Note: every value here is a machine-learned estimate of the named method's result; none was calculated or measured. Some random noise has been added.

The ML-predicted r2SCAN segregation energy (best interface site versus semiconductor bulk, negative values favour pile-up) for a single Mn interstitial at the interface that Si(001) forms with NbAu2 (relaxed from COD 1510446) (remark: an idealized interface) is -1.55 eV.
When Zn occupying one Ge site placed at the Lu5Si3-on-Ge(001) interface (remark: an idealized interface) is treated with ML-predicted r2SCAN, the dopant segregation energy is -1.1 eV.
The bulk-to-interface segregation energy that ML-predicted r2SCAN assigns to an interface between Gd3Si5 (AlB2 type with ordered vacancies) and Ge(111) containing In substituting for Ge (remark: an idealized interface) is -0.98 eV.
For reference, the ML-predicted r2SCAN solute segregation energy (energy with the dopant at its preferred interface site less that with it in the semiconductor) for Zn on the Si sublattice placed at the Ti (hcp)-on-Si(110) interface (remark: an idealized interface) is -2.01 eV.
The ML-predicted r2SCAN number for the segregation energy per atom (most stable interface position minus a position inside the semiconductor) of the Cu interstitial placed at the ZrRh3-on-Si(001) interface (remark: an idealized interface) is -1.4 eV.
In ML-predicted r2SCAN, the energy of segregation (dopant at the optimal interface site minus dopant in the semiconductor) associated with an extra Li atom between lattice sites at the Si(001) face beneath a layer of ScPt3 (relaxed from COD 1523300) (remark: an idealized interface) is about -1.28 eV.
With exchange and correlation described by ML-predicted r2SCAN, the interface segregation energy (lowest-energy interface site minus semiconductor bulk site) for a single Ta interstitial in the interfacial region of Er5Si3/SiGe(001) (remark: an idealized interface) is -2.3 eV.
The ML-predicted r2SCAN prediction for the segregation energy (dopant energy at the best interface site minus that inside the semiconductor) of Nb at an interstitial site at the plane of contact between amorphous TiZrO4 and Ge(001) (remark: an idealized interface; a learned potential made the glass) is -3.4 eV.
Question: For Be at a site normally held by Ge sitting between the Hf2Au film and the Ge(110) surface (remark: an idealized interface), what is the interface segregation energy in ML-predicted r2SCAN? Answer: -0.8 eV.
Estimated interfacial dopant segregation energy for the As_Si substitutional defect at the interface of amorphous Zn0.7Zr0.3O1.3 on Si(001) (remark: an idealized interface; a learned potential made the glass) (ML-predicted r2SCAN): about -1.0 eV.
ML-predicted r2SCAN puts the minimum segregation energy (interface minus semiconductor interior, at the most favourable site) for the Sb-on-Si substitution sitting between the Zr2Si film and the SiGe(001) surface (remark: an idealized interface) at -1.71 eV.
For an interstitial Zr atom at the Hf5Ge3/Si(110) interface (remark: an idealized interface), the ML-predicted r2SCAN dopant segregation energy (best interface site relative to the semiconductor interior, negative if the interface is preferred) is -3.2 eV.
ML-predicted r2SCAN predicts the solute segregation energy (energy with the dopant at its preferred interface site less that with it in the semiconductor) for interstitial Ni at the junction of Hf5Si3 and Ge(001) (remark: an idealized interface) to be about -2.0 eV.
